Machine-learning estimates, not calculations

Calculations on Sn(100) on top of O-terminated PtCoO2(0001) with ML-estimated r²SCAN+rVV10 (remark: this method has passed no lab check, and failed one on pairs that react) yield a work of separation of 2.5 J/m².
With ML-estimated r²SCAN+rVV10, we obtain for P4/nmm LaCuOSe(102) on F-43m CuI(110) a work of separation of 0.6 J/m².
With ML-estimated r²SCAN+rVV10, we obtain for cubic Ca(111)/fcc Rh(110) a work of separation of 3.4 J/m².
Calculations on rhombohedral KErS2(10-14)/cubic CsPbCl3(110) with ML-estimated r²SCAN+rVV10 yield a work of separation of 0.4 J/m².
With ML-estimated r²SCAN+rVV10, we obtain for orthorhombic BaPd(010)/hexagonal Tb(10-10) a work of separation of 1.2 J/m².
With ML-estimated r²SCAN+rVV10, we obtain for cubic AgSbF6(110)/orthorhombic CaBr2(110) a work of separation of 0.5 J/m².
Calculations on MoSi2-type TaNi2(110)/α-Ti3AlC2(0001) with ML-estimated r²SCAN+rVV10 yield a work of separation of 4.6 J/m².
Calculations on fcc Pb(110)/tetragonal Y2BiO2(103) with ML-estimated r²SCAN+rVV10 yield a work of separation of 0.7 J/m².
With ML-estimated r²SCAN+rVV10, we obtain for orthorhombic YGe(010)/TaN(11-20) [P-6m2] a work of separation of 3 J/m².
With ML-estimated r²SCAN+rVV10, we obtain for bcc Mo(100)/hexagonal BeO(11-20) (remark: this method failed a lab check: work of separation) a work of separation of 2 J/m².
Calculations on Pmn21 AgCu2PS4(010) on I4/mcm RbN3(100) with ML-estimated r²SCAN+rVV10 yield a work of separation of 0.4 J/m².
Calculations on R-3m As(0001) on I4/mcm BaTe2(112) with ML-estimated r²SCAN+rVV10 (remark: this method failed a lab check: work of separation) yield a work of separation of 0.4 J/m².